Output of a DFT surrogate for materials that may not exist (not simulated directly)

tetrapotassium diphosphate (K₄P₂O₇) (space group P6₃/mmc), (10-10) surface plane / ML-DFT (r2SCAN) / specific surface energy: 0.40 J/m²
(101) CaLaBi₆ surface (space group P4/mmm) / ML-DFT (PBEsol) / specific surface energy: 0.51 J/m²
HfTiAu4 (space group P4/mmm), (111) surface / ML-DFT (r2SCAN) / specific surface energy: 1.48 J/m²
K₂(NTe₂)(NTe₃) (space group Pmc2₁), (010) surface plane / ML-DFT (r2SCAN) / specific surface energy: 0.13 J/m²
ScTaCo6 (space group Fm-3m), (110) surface / ML-DFT (r2SCAN) / specific surface energy: 2.28 J/m²
(0001) La₅ScCuAs₆Pd surface (space group P6₃/mmc) / ML-DFT (r2SCAN) / specific surface energy: 1.01 J/m²
(11-1) Cu₃SiSe₂S₂ surface (space group C2) / ML-DFT (r2SCAN) / specific surface energy: 0.46 J/m²
(013) MoY₂N₂ surface (space group Pbcm) / ML-DFT (r2SCAN) / specific surface energy: 1.61 J/m²
(3-1-21) Hf₂TiVGeAs surface (space group R3) / ML-DFT (r2SCAN) / specific surface energy: 2.04 J/m²
TlCu3O2 (space group C2/m), (001) surface / ML-r2SCAN+U / specific surface energy: 0.19 J/m²
(001) WNi₂Pt surface (space group Pnma) / ML-DFT (r2SCAN) / specific surface energy: 2.32 J/m²
(021) Pd₄Co₃Al₅ surface (space group C222₁) / ML-DFT (r2SCAN) / specific surface energy: 1.88 J/m²
(11-24) PaCuSi surface (space group P6₃/mmc) / ML-DFT (r2SCAN) / specific surface energy: 1.74 J/m²
(11-1) MgFe₄Ge₃F₂₀ surface (space group C2/m) / ML-r2SCAN+U / specific surface energy: 0.30 J/m²
(120) Hf₁₂Ga₃CuAu₂C₆ surface (space group P1) / ML-DFT (r2SCAN) / specific surface energy: 1.92 J/m²
(001) Ce₂Rh₃Ni₅ surface (space group Ibam) / ML-DFT (r2SCAN) / specific surface energy: 1.81 J/m²